Estimates, from a fitted model

Columns: ML-estimated volume per atom V₀ [Å³]; ML-estimated melting point T_m [K]; ML-estimated Debye temperature Θ_D [K]
Rb₂ZrSi₃O₉ 14.75 1691 482
KGeVO₅ 14.36 1176 417
Si₀.₈Ge₀.₂O₂ 12.75 1355 522
Ho2Ni3Ge5 16.33 1410 317
Cs₂MnGe₂O₉ 18.24 925 240
KGaAu3I4Cl9 31.3 455 115
Na5GeSb3 28.8 877 205
Na3BF6 12.08 849 378